ML estimates (not first-principles results)

ML-r2SCAN+U gives VO(H2PO4)2 in P4/ncc a bulk modulus of 43.8 GPa.

ML-r2SCAN gives Sr2LuSbO6 in P21 a bulk modulus of 147 GPa.

ML-r2SCAN+rVV10 gives ZnSiO3 in Pnma a bulk modulus of 254 GPa.

ML-r2SCAN+rVV10 gives AgTa2S4 in P6_3/mmc a bulk modulus of 77 GPa.